Ba3Fe3NiIr3Rh8 (P-1) was studied in ML-r²SCAN, where its elastic stiffness C13 equals 85 GPa.